{"formula": "orthorhombic Zr3Rh6Zn5", "sg": "Pmmn, #59", "case": "neutral zinc-site vacancy, Zn-rich", "xc": "ML-r²SCAN", "formation energy E_f [eV]": 1.71}
{"formula": "monoclinic BaAgScS3", "sg": "P21/m, #11", "case": "temperature: 300", "xc": "ML-r²SCAN", "isotopically pure average lattice thermal conductivity at 300 K (r2SCAN, BTE) [W m-1 K-1]": 1.49}